| crystal | symmetry | system | functional | remark | result |
|---|---|---|---|---|---|
| TiPd3Al2 | P4/mmm, No. 123 | (001) facet | ML-RPBE | - | RPBE ΔE_ads(*N) -0.61 eV |
| BaB2O4 | Fd-3m, No. 227 | V(Ba) defect | ML-r2SCAN with HSE06 band edges | further charges may be stable | donor level (+1/0) above Ev 0.86 eV |
| Ir(111) on BaSO4(001) (baryte structure) | - | - | ML-r2SCAN+rVV10 with HSE06 band edges | - | n-type barrier height 4.75 eV |
| MgMn2In2F10 | Cmcm, No. 63 | - | ML-r2SCAN+U and HSE06 | - | static dielectric constant 13.8 |
| Ba2CuO4 | I4/mmm, No. 139 | - | ML-r2SCAN | - | K0 99 GPa |
| HfZrGa6O12 | C2, No. 5 | O(i) defect | ML-r2SCAN with HSE06 band edges | further charges may be stable | donor level (+1/0) above Ev 0.58 eV |
| a-Ge43Sb24Se33 | - | - | ML-r2SCAN+D3 | a learned potential made the glass | estimated E_gap (excl. tail states) 1.14 eV |
| VCoSi/diamond (111) metal-semiconductor junction | - | - | ML-r2SCAN | - | interface energy per unit area 3.86 J m⁻² |
| film of Ga (010) on OsB2 (210) | - | - | ML-r2SCAN+rVV10 | this method failed a lab check | work of separation 2.47 J m⁻² |
| Ba2Nb5O9 | P4/mmm, No. 123 | single Ba ↔ Nb site swap, charge: 0 | ML-r2SCAN | - | defect formation energy E_form of a closely spaced antisite pair 7.75 eV |
| Li(110) on Ti-ended Ti5Si3(0001) (Mn5Si3 structure) | - | - | ML-r2SCAN+rVV10 | this method failed a lab check | work of separation 1.79 J m⁻² |
| MnNi7 | Fm-3m, No. 225 | (111) facet | an ML model of the study of adsorption in HSE06+D4 (starting from r2SCAN's structures) | - | CO adsorption energy (HSE06+D4) -1.97 eV |
| Ag2HgSiTe3Se | Cm, No. 8 | H(i) defect | an ML model of the study of a defect (r2SCAN+rVV10, against HSE06's band edges) | further charges may be stable | E_form (mid-gap Fermi level, growth conditions favoring the defect) 1.40 eV |
| Pm-3m YPd3(110) on P63/mmc GaS(0001) | - | - | ML-r2SCAN+rVV10 with HSE06 band edges | this method failed a lab check | n-type barrier height 0.51 eV |
| C4S3Cl4 | P-1, No. 2 | - | ML-r2SCAN+rVV10 | - | estimated band gap 1.91 eV |
| K3NaLa2At2O12 | P-1, No. 2 | - | ML-r2SCAN | - | effective mass of electrons 0.97 m_e |